Estimated by a model fitted to DFT

ML-predicted r2SCAN+rVV10 predicts that Co(0001) in contact with B-ended CuAl2-type Ta₂B(001) (remark: this method has passed no lab check, and failed one on pairs that react) has a work of interfacial separation per unit area of 4.83 J m⁻².
ML-predicted r2SCAN+rVV10 predicts that a film of Fddd TiSi₂(111) on Pm3̄m ScPd₃(110) has an interface separation energy of 3.75 J m⁻².
ML-predicted r2SCAN+rVV10 gives R32 Ni3Se2(10-11) on F-43m InAs(110) (remark: this method failed a lab check: work of separation) an interface separation energy of 0.8 J m⁻².
ML-predicted r2SCAN+rVV10 predicts that Pm-3m NbO(100) on Fm-3m ThSe(100) has an interface separation energy of 2.12 J m⁻².
ML-predicted r2SCAN+rVV10 gives Im-3m Na(100) on P-4m2 AlInP2(112) [zincblende (110)] (remark: this method failed a lab check: work of separation) an interface separation energy of 1.02 J m⁻².
ML-predicted r2SCAN+rVV10 predicts that a film of Pnma ZrPtGe(001) on Fm3̄m VH₂(111) has an interface separation energy of 2.44 J m⁻².
ML-predicted r2SCAN+rVV10 predicts that a film of Fd3̄m NdMg₂(111) on R3m InSe(0001) (remark: this method failed a lab check: work of separation) has an interface separation energy of 1.67 J m⁻².
ML-predicted r2SCAN+rVV10 predicts that a film of P6/mmm YB₂(112̄0) on Pnma LaRhO₃(100) (remark: this method failed a lab check: work of separation) has an interface separation energy of 4.34 J m⁻².
ML-predicted r2SCAN+rVV10 gives a film of I4/mcm Ta₂Si(211) on Fm3̄m NbN(100) an interface separation energy of 2.83 J m⁻².
ML-predicted r2SCAN+rVV10 predicts that a film of Pm3̄m TbHg(100) on I4̄ Zr₃Te(100) has an interface separation energy of 2.54 J m⁻².
ML-predicted r2SCAN+rVV10 gives a film of P3₁21 BeF₂(011̄1) on F4̄3m InSb(110) an interface separation energy of 0.57 J m⁻².
ML-predicted r2SCAN+rVV10 predicts that Na(110) on NbC(110) (rock salt structure) (remark: this method has passed no lab check, and failed one on pairs that react) has a work of interfacial separation per unit area of 1.66 J m⁻².
ML-predicted r2SCAN+rVV10 gives a film of Pm3̄m NbO(100) on Pnma BaCl₂(100) (remark: this method failed a lab check: work of separation) an interface separation energy of 0.63 J m⁻².
ML-predicted r2SCAN+rVV10 gives a film of P6₃mc Ru₇B₃(112̄0) on Im3̄m Fe(110) an interface separation energy of 4.94 J m⁻².
ML-predicted r2SCAN+rVV10 gives a film of Pm3̄m TiRu(110) on P4₂/nmc ZrO₂(100) (remark: this method failed a lab check: work of separation) an interface separation energy of 2.15 J m⁻².
ML-predicted r2SCAN+rVV10 gives C2/m TaAs2(10-1) on P63/mmc Zn(0001) an interface separation energy of 1.01 J m⁻².
ML-predicted r2SCAN+rVV10 gives a film of I4/mmm In(001) on Fm3̄m Al(111) an interface separation energy of 1.26 J m⁻².
ML-predicted r2SCAN+rVV10 predicts that a film of C2/m In₂Ge₂O₇(110) on F4̄3m AlP(110) has an interface separation energy of 1.81 J m⁻².
ML-predicted r2SCAN+rVV10 gives a film of F4̄3m LuNiSb(110) on I4̄2m Cu₂HgSiTe₄(110) an interface separation energy of 1.33 J m⁻².
ML-predicted r2SCAN+rVV10 predicts that P6/mmm TiB2(10-11) on I4/mcm KInTe2(110) (remark: this method failed a lab check: work of separation) has an interface separation energy of 1.15 J m⁻².
ML-predicted r2SCAN+rVV10 predicts that Co(0001) in contact with Al-ended 211 MAX-type Ta₂AlC(0001) (remark: this method has passed no lab check, and failed one on pairs that react) has a work of interfacial separation per unit area of 3.9 J m⁻².
ML-predicted r2SCAN+rVV10 gives Cu₃Au(111) in contact with Ti-ended orthorhombic perovskite-type CaTiO₃(010) (remark: this method failed a lab check: a work of adhesion's change between two substrates) a work of interfacial separation per unit area of 0.99 J m⁻².
ML-predicted r2SCAN+rVV10 gives a film of P6/mmm BaAg₅(0001) on Cmcm SnSe(010) (remark: this method failed a lab check: work of separation) an interface separation energy of 0.93 J m⁻².
ML-predicted r2SCAN+rVV10 gives a film of Fm3̄m VH₂(111) on F4̄3m AlAs(110) (remark: this method failed a lab check: work of separation) an interface separation energy of 0.91 J m⁻².
ML-predicted r2SCAN+rVV10 predicts that P21/c Co2Al9(001) on Pnma BaCeO3(001) (remark: this method failed a lab check: work of separation) has an interface separation energy of 1.67 J m⁻².
ML-predicted r2SCAN+rVV10 predicts that a film of R3̄m RbLaO₂(101̄4) on P6₃mc GaN(112̄0) has an interface separation energy of 1.58 J m⁻².
ML-predicted r2SCAN+rVV10 predicts that a film of I4/mcm Ni₂B(211) on P6₃/mmc Ti₃Al(101̄0) has an interface separation energy of 4.78 J m⁻².
ML-predicted r2SCAN+rVV10 predicts that Fm-3m Ag(100) on R-3m CuAlO2(01-12) (remark: this method failed a lab check: work of separation) has an interface separation energy of 0.95 J m⁻².
ML-predicted r2SCAN+rVV10 predicts that Fm-3m Rh(100) on Pm-3n Nb3Sn(100) has an interface separation energy of 5.2 J m⁻².
ML-predicted r2SCAN+rVV10 gives a film of P6/mmm TiB₂(101̄1) on Pnma PtSi(101) an interface separation energy of 3.04 J m⁻².
ML-predicted r2SCAN+rVV10 predicts that a film of Pm3̄n Mo₃Ga(111) on Im3̄m V(110) has an interface separation energy of 4.92 J m⁻².
ML-predicted r2SCAN+rVV10 gives Co(0001) in contact with Sr-ended orthorhombic perovskite-type SrZrO₃(101) (remark: this method failed a lab check: a work of adhesion's change between two substrates) a work of interfacial separation per unit area of 1.38 J m⁻².